# Output of a DFT surrogate for known or invented materials (not calculations)

We ran ML-r2SCAN on Co0.47Fe0.24Ba0.21P0.08 glass (remark: a learned potential made the glass) and found that its formation energy is 0.0 eV/atom. We ran ML-r²SCAN+rVV10 on Si0.58P0.3Mg0.12O2.03 glass (remark: a learned potential made the glass) and found that its formation energy is -2.8 eV/atom. When Sn0.4Zn0.37Si0.23O1.63 glass is calculated with ML-r²SCAN+rVV10 (remark: a learned potential made the glass), the formation energy is -2.0 eV/atom. When amorphous In97Zr3 oxide is calculated with ML-r²SCAN+rVV10 (remark: a learned potential made the glass), the formation energy is -1.8 eV/atom.